The following values are all machine-learning estimates of the named functional's results, rather than calculations or measurements. Some random noise has been added.

For a system consisting of the Mo interstitial with Pt occupying one Ti site as its nearest neighbour in tetragonal SrTiO3, the ML-estimated HSE06 pair dissociation energy (energy needed to split the neutral pair into isolated neutral defects) is 5.2 eV.
Method: ML-estimated r2SCAN; property: bulk-to-interface segregation energy; structure: a single Sc interstitial at the Si(001) face beneath a layer of amorphous ErLaO3 (remark: an idealized interface; a learned potential made the glass); value: -5.98 eV.
We report the ML-estimated r2SCAN+rVV10 work of adhesion (energy per area to part the interface into relaxed surfaces, leaving the impurity where the energy is lower) for fluorite-type BaF2(111) covered first with Si impurities at 3.0e14 cm⁻² and then with Ni(111) (remark: this method failed a lab check: a work of adhesion's change between two substrates) as 0.6 J/m².
The short answer is that the ML-estimated r2SCAN minimum segregation energy (interface minus semiconductor interior, at the most favourable site) for a single Bi atom replacing Si located at the Si(001)/amorphous Al2Ti2O7 boundary (remark: an idealized interface; a learned potential made the glass) is about -0.7 eV.
Our ML-estimated r2SCAN estimate of the solute segregation energy (energy with the dopant at its preferred interface site less that with it in the semiconductor) for the Y5Sn3/Si(001) heterointerface hosting an interstitial vanadium atom (remark: an idealized interface) is about -2.2 eV.
If ML-estimated HSE06 is used for Co at an interstitial site trapped by the vacancy-centred In4V cluster in Si (Fd-3m), the resulting interstitial trapping energy (energy before capture minus energy after, neutral charge states throughout) is 1.87 eV.
Note on one Hf atom in an interstitial position where amorphous Ga2O3 meets Ge(001) (remark: an idealized interface; a learned potential made the glass): segregation energy per dopant atom with ML-estimated r2SCAN is -7.3 eV.
[ML-estimated r2SCAN] The work of separation (relaxed, with the impurity staying on whichever surface gives the lower energy) for Cu(111) deposited over O at 9.7 atoms per nm² on B-ended aluminium diboride-type MgB2(10-14) (remark: not checked against measurements) is 0.4 J/m2.
The entry for SiGe, ordered as zinc blende (the real alloy is random) with Zr substituting for Si sitting right next to Ta at an interstitial site records the ML-estimated HSE06 binding energy (neutral pair relative to its separate neutral parts, positive if bound) as 1.3 eV.
The predicted relaxed adhesion energy (work per area to split the interface, minimized over which surface keeps the impurity) for Cd(0001) on YTaO4(-111) (M′-fergusonite structure) with C impurities at 9.4e14 cm⁻² between them (remark: not checked against measurements), using ML-estimated r2SCAN, is 0.0 J/m².
If you need the bulk-to-interface transfer energy (dopant energy at the best interface site minus that in the semiconductor) for the HfGe (FeB type)/Si(111) interface with a single N atom replacing Si (remark: an idealized interface), ML-estimated r2SCAN gives about -3.4 eV.
System: the Ta(110)/rhombohedral trifluoride-type AlF3(11-20) interface with S at a coverage of 1 ML (remark: not checked against measurements); functional: ML-estimated r2SCAN; relaxed adhesion energy (work per area to split the interface, minimized over which surface keeps the impurity): 0.22 J/m2.
When Zn(0001)/Ti-ended Mn5Si3-type Ti5Si3(10-11) with 4.1 atoms/nm² of C between film and substrate (remark: not checked against measurements) is treated with ML-estimated r2SCAN, the work of separation (relaxed separated slabs minus the joined interface, per unit area, with the impurity on its preferred side) is 1.66 J/m².
